Output of a DFT surrogate (not calculations)

AgCuF6Pt in No. 102, (110) surface, from the bulk band edges by ML-r²SCAN -> E_vac − E_VBM 6.15 eV